{"formula": "Si30H30O4", "sg": "I4/mmm", "xc": "ML-r2SCAN+rVV10", "mean electron mass [electron masses]": 1.35}